Machine-learning estimates, not calculations

* orthorhombic AlGaN<sub>2</sub>(100) [wurtzite (11-20)] on Ruddlesden-Popper Ca<sub>3</sub>Ti<sub>2</sub>O<sub>7</sub>(110): ML-estimated r²SCAN+rVV10 work of separation W<sub>sep</sub> 2.6 J/m²
* cubic Rb<sub>2</sub>O(110) on orthorhombic CaZrO<sub>3</sub>(100): ML-estimated r²SCAN+rVV10 work of separation W<sub>sep</sub> 1.1 J/m²
* fcc Pd(111) on M-LiTa<sub>3</sub>O<sub>8</sub>(110): ML-estimated r²SCAN+rVV10 (remark: this method failed a lab check: work of separation) work of separation W<sub>sep</sub> 0.7 J/m²
* cubic GaN(110) on orthorhombic In<sub>4</sub>Te<sub>3</sub>(010): ML-estimated r²SCAN+rVV10 work of separation W<sub>sep</sub> 0.6 J/m²
* I4/mmm NbGa3(101) on P42/mnm MoO2(001): ML-estimated r²SCAN+rVV10 work of separation W<sub>sep</sub> 1.7 J/m²
* Ti(0001) on YAlO3(001) (orthorhombic perovskite structure): ML-estimated r²SCAN+rVV10 (remark: this method failed a lab check: a work of adhesion's change between two substrates) work of separation W<sub>sep</sub> 2.6 J/m²
* tetragonal TiAlN<sub>2</sub>(001) [rock salt (100)] on cubic ZrRu(100): ML-estimated r²SCAN+rVV10 work of separation W<sub>sep</sub> 3.7 J/m²
* I41/amd Mo2N(100) on P4/mmm FePt(001): ML-estimated r²SCAN+rVV10 work of separation W<sub>sep</sub> 4.1 J/m²
* orthorhombic BaPd(010) on cubic RbF(100): ML-estimated r²SCAN+rVV10 (remark: this method failed a lab check: work of separation) work of separation W<sub>sep</sub> 0.3 J/m²
* I-42m Cu2WS4(001) on Fm-3m RbCl(100): ML-estimated r²SCAN+rVV10 work of separation W<sub>sep</sub> 0.2 J/m²
* tetragonal NbAs(001) on orthorhombic ZrGe<sub>2</sub>(001): ML-estimated r²SCAN+rVV10 work of separation W<sub>sep</sub> 3.6 J/m²
* cubic DyH<sub>2</sub>(110) on olivine-type Ca<sub>2</sub>GeO<sub>4</sub>(010): ML-estimated r²SCAN+rVV10 (remark: this method failed a lab check: work of separation) work of separation W<sub>sep</sub> 1.3 J/m²
* hexagonal AlB<sub>2</sub>(0001) on tetragonal CuInSe<sub>2</sub>(103): ML-estimated r²SCAN+rVV10 (remark: this method failed a lab check: work of separation) work of separation W<sub>sep</sub> 1.3 J/m²
* trigonal Ta<sub>2</sub>C(0001) on cubic SrMnO<sub>3</sub>(111): ML-estimated r²SCAN+rVV10 (remark: this method failed a lab check: work of separation) work of separation W<sub>sep</sub> 4 J/m²
* Cmcm YGe(001) on P-6m2 ZrTe(10-10): ML-estimated r²SCAN+rVV10 work of separation W<sub>sep</sub> 1 J/m²
* rutile IrO<sub>2</sub>(100) on spinel Co<sub>3</sub>O<sub>4</sub>(110): ML-estimated r²SCAN+rVV10 (remark: this method failed a lab check: work of separation) work of separation W<sub>sep</sub> 2.5 J/m²